NaCuTlF<sub>6</sub> [P4<sub>2</sub>nm] / ML-DFT (r2SCAN) / effective electron mass in the c direction: 1.25 m_e
Ca4Mg3HgSe8 [P-1] / ML-r2SCAN+rVV10 / effective electron mass in the c direction: 0.36 m_e
Li2TlAlO4 [I-4] / ML-DFT (r2SCAN) / effective electron mass in the c direction: 0.47 m_e
Rb<sub>5</sub>H<sub>4</sub>Cl [Immm] / ML-r2SCAN+rVV10 / effective electron mass in the c direction: 0.92 m_e
KInZrCl<sub>6</sub> [P-31c] / ML-r2SCAN+rVV10 / effective electron mass in the c direction: 7.4 m_e
As<sub>2</sub>O<sub>3</sub>F<sub>4</sub> [Pcca] / ML-r2SCAN+rVV10 / effective electron mass in the c direction: 0.68 m_e
Ca<sub>2</sub>ZnBiAs [P2<sub>1</sub>/m] / ML-r2SCAN+rVV10 / effective electron mass in the c direction: 1.21 m_e
KPd<sub>7</sub>CdO<sub>2</sub>(SeO<sub>3</sub>)<sub>2</sub>Cl<sub>9</sub> [C2/m] / ML-DFT (r2SCAN) / effective electron mass in the c direction: 2.45 m_e
MgAu<sub>2</sub>Se<sub>4</sub> [I4<sub>1</sub>/a] / ML-DFT (r2SCAN) / effective electron mass in the c direction: 0.56 m_e
CsBGeO<sub>4</sub> [P-3] / ML-DFT (r2SCAN) / effective electron mass in the c direction: 0.56 m_e
NaSr3La(PO4)3F [P-3] / ML-DFT (r2SCAN) / effective electron mass in the c direction: 23.7 m_e
Cs2NaLiO2 [Ibam] / ML-r2SCAN+rVV10 / effective electron mass in the c direction: 0.59 m_e
Ba<sub>3</sub>Al<sub>6</sub>Cr<sub>2</sub>Hg<sub>2</sub>Bi<sub>6</sub>O<sub>29</sub> [P-1] / ML-DFT (r2SCAN) / effective electron mass in the c direction: 7.9 m_e
Tl<sub>2</sub>CoCl<sub>3</sub>F [Immm] / ML-r2SCAN+U+rVV10 / effective electron mass in the c direction: 10.9 m_e
KFe6AgO8F4 [P2221] / ML-DFT (r2SCAN) / effective electron mass in the c direction: 23.8 m_e
Li2SnI5Cl [I4mm] / ML-r2SCAN+rVV10 / effective electron mass in the c direction: 0.50 m_e
Tl<sub>3</sub>BiCl<sub>6</sub> [P4<sub>2</sub>/m] / ML-r2SCAN+rVV10 / effective electron mass in the c direction: 0.53 m_e
Cs<sub>4</sub>Rb<sub>2</sub>AsP [I4/m] / ML-r2SCAN+rVV10 / effective electron mass in the c direction: 0.219 m_e
La<sub>4</sub>AlZnRu<sub>2</sub>O<sub>12</sub> [P2<sub>1</sub>/c] / ML-DFT (r2SCAN) / effective electron mass in the c direction: 7.9 m_e
CsNaMoCl6 [P312] / ML-r2SCAN+U+rVV10 / effective electron mass in the c direction: 6.4 m_e
C<sub>16</sub>H<sub>10</sub>Br<sub>2</sub>O<sub>3</sub> [P-1] / ML-DFT (r2SCAN) / effective electron mass in the c direction: 5.2 m_e
Rb<sub>2</sub>KInBr<sub>6</sub> [P-3m1] / ML-r2SCAN+rVV10 / effective electron mass in the c direction: 0.74 m_e
Ba<sub>2</sub>SO<sub>5</sub> [P-1] / ML-DFT (r2SCAN) / effective electron mass in the c direction: 0.58 m_e
Rb<sub>2</sub>MgScSeF<sub>12</sub> [P2<sub>1</sub>2<sub>1</sub>2<sub>1</sub>] / ML-DFT (r2SCAN) / effective electron mass in the c direction: 21.1 m_e
TlN8H16S4Br [#79] / ML-r2SCAN+rVV10 / effective electron mass in the c direction: 0.87 m_e
LaYSb<sub>2</sub>O<sub>8</sub> [I-4] / ML-DFT (r2SCAN) / effective electron mass in the c direction: 0.55 m_e
Na<sub>8</sub>Y<sub>3</sub>Hf<sub>2</sub>NpS<sub>14</sub> [P-1] / ML-DFT (r2SCAN) / effective electron mass in the c direction: 1.02 m_e
CrO [Cccm] / ML-r2SCAN+U / effective electron mass in the c direction: 1.32 m_e
BiCrI<sub>6</sub> [C2] / ML-r2SCAN+U / effective electron mass in the c direction: 3.7 m_e
Cs2RuF6 [I4/mmm] / ML-DFT (r2SCAN) / effective electron mass in the c direction: 35 m_e
MnFeGe2S2O2 [Pca21] / ML-DFT (r2SCAN) / effective electron mass in the c direction: 4.5 m_e
Be<sub>2</sub>Si<sub>3</sub>O<sub>8</sub> [C2] / ML-DFT (r2SCAN) / effective electron mass in the c direction: 0.52 m_e